Surrogate-model predictions

Calculations on rock-salt NdTe (100)/cubic Rb2SnCl6 (100) with ML-r2SCAN+rVV10 (remark: this method failed a lab check: work of separation) yield a work of interfacial separation of 0.28 J/m^2.

With ML-r2SCAN+rVV10, we obtain for orthorhombic YSi (010)/orthorhombic LaAsTe (001) (remark: this method failed a lab check: work of separation) a work of interfacial separation of 1.43 J/m^2.

Calculations on cubic HfN (100)/trigonal Sm2O2Se (01-11) with ML-r2SCAN+rVV10 (remark: this method failed a lab check: work of separation) yield a work of interfacial separation of 1.7 J/m^2.

With ML-r2SCAN+rVV10, we obtain for tetragonal CoPt (001)/cubic LaRh2 (110) a work of interfacial separation of 3.95 J/m^2.

With ML-r2SCAN+rVV10, we obtain for B27-TiB (001)/rutile RuO2 (110) a work of interfacial separation of 6.36 J/m^2.

With ML-r2SCAN+rVV10, we obtain for the interface between Hf (0001) and WO2 (100) (remark: this method has passed no lab check, and failed one on pairs that react) a work of separation (WoS) of 3.43 J/m^2.

Calculations on Pm-3m YPd3(110) on P42/mnm SnO2(110) with ML-r2SCAN+rVV10 (remark: this method failed a lab check: work of separation) yield a work of interfacial separation of 2.31 J/m^2.

With ML-r2SCAN+rVV10, we obtain for I4/mmm ZrAl3(001) on Pnnm NiSb2(010) a work of interfacial separation of 2.07 J/m^2.

Calculations on tetragonal Y2BiO2 (103)/rhombohedral RbHoO2 (10-14) with ML-r2SCAN+rVV10 (remark: this method failed a lab check: work of separation) yield a work of interfacial separation of 0.9 J/m^2.

With ML-r2SCAN+rVV10, we obtain for Pm-3m AuZn(111) on P6/mmm YGa2(10-11) a work of interfacial separation of 2.37 J/m^2.

With ML-r2SCAN+rVV10, we obtain for tetragonal Hf3Te2 (001)/rhombohedral La4Ti3O12 (10-14) (remark: this method failed a lab check: work of separation) a work of interfacial separation of 0.36 J/m^2.

With ML-r2SCAN+rVV10, we obtain for B2 YAg (100)/fcc Al (100) a work of interfacial separation of 2.53 J/m^2.

With ML-r2SCAN+rVV10, we obtain for Fm-3m Pd(111) on P6/mmm YCu5(11-21) a work of interfacial separation of 4.06 J/m^2.

With ML-r2SCAN+rVV10, we obtain for cubic HfRu (110)/cubic CoGa (110) a work of interfacial separation of 4.07 J/m^2.

Calculations on fcc Pt (100)/tetragonal CuAu (101) with ML-r2SCAN+rVV10 yield a work of interfacial separation of 3.52 J/m^2.

Calculations on rhombohedral Y2C (10-14)/monoclinic Zn3Mo2O9 (001) with ML-r2SCAN+rVV10 (remark: this method failed a lab check: work of separation) yield a work of interfacial separation of 2.81 J/m^2.

With ML-r2SCAN+rVV10, we obtain for hexagonal ZrNi3 (10-10)/CsCl-type LiTl (110) a work of interfacial separation of 2.36 J/m^2.

Calculations on WC-type MoP (10-10)/tetragonal CoPt (101) with ML-r2SCAN+rVV10 yield a work of interfacial separation of 3.47 J/m^2.

With ML-r2SCAN+rVV10, we obtain for cubic ZrRh3 (100)/tetragonal Ni3P (100) a work of interfacial separation of 4.04 J/m^2.

With ML-r2SCAN+rVV10, we obtain for pyrite-type PdSb2 (111)/rhombohedral La2GeI2 (0001) (remark: this method failed a lab check: work of separation) a work of interfacial separation of 0.59 J/m^2.

Calculations on cubic TbHg (110)/rutile IrO2 (110) with ML-r2SCAN+rVV10 yield a work of interfacial separation of 4.18 J/m^2.

Calculations on orthorhombic SrNbO3 (010)/cubic CaSe (100) with ML-r2SCAN+rVV10 (remark: this method failed a lab check: work of separation) yield a work of interfacial separation of 1.48 J/m^2.

Calculations on CsCl-type TmTl (110)/cubic CdTe (110) with ML-r2SCAN+rVV10 (remark: this method failed a lab check: work of separation) yield a work of interfacial separation of 1.16 J/m^2.

Calculations on rock-salt NdTe (100)/CsCl-type PrCd (100) with ML-r2SCAN+rVV10 yield a work of interfacial separation of 1.41 J/m^2.